Estimates from a network trained on simulations for real and hypothetical materials:

According to ML-r²SCAN+U+rVV10, C6H18Te2O16 in P-1 has a hole effective mass m_p* of 8.3 m_0.

At the ML-r²SCAN+U+rVV10 level, SrMnInCl5 in C2/c shows a hole effective mass m_p* of 3.9 m_0.

At the ML-DFT-r2SCAN level, SrLiAgGeBiS6 in P2_1/c shows a hole effective mass m_p* of 2.95 m_0.

At the ML-DFT-r2SCAN level, Sr4Si2O7F2 in P21/c shows a hole effective mass m_p* of 10.8 m_0.

At the ML-r²SCAN+U level, PbCrN2O7 in C2/c shows a hole effective mass m_p* of 5.8 m_0.

According to ML-r²SCAN+rVV10, K2Rb4Pa2TeS7 in P2/m has a hole effective mass m_p* of 1.58 m_0.

At the ML-r²SCAN+rVV10 level, TiC5H5Br3 in P2_1/m shows a hole effective mass m_p* of 2.79 m_0.

At the ML-r²SCAN+rVV10 level, CaBiAsH2O6 in P-1 shows a hole effective mass m_p* of 3.07 m_0.